Estimates, from a fitted model

compound | ML-estimated atomic volume Ω [Å³]
CsCrP3HO10 (C2, No. 5) is 14.16
NaLa3 is 37.8
InSbF6 is 15.61
KO12P4Se is 13.79
Nd2SeSF2 is 19.29
GdNi12B6 is 10.19
Ce0.04AgTe2Sb0.96 is 28.3
Al4N3Cl3O3 is 16.59
Co8Si3Te2 is 13.27
MnH5C5I3O6 is 16.58
C8H7Co1.8Zn0.2O6P (Cc, No. 9) is 11.04
CrGaCo is 12.34
Mn0.58Co0.42AsS3 is 20.7
BaPO4 is 14.96
TlAs0.9P0.1O4 is 13.76
BeAu2 is 14.06
Li3BiO4 is 10.24
CaBiPd is 23.9
Fe12Ge5 is 12.35
CeWC2 (Pnma, No. 62) is 13.75
Li2MnH4(SeO5)2 (P21/c, No. 14) is 10.49
Hf6N5 is 12.52
La3B2N4 is 14.38
Sb2Na5C2SO6 is 16.69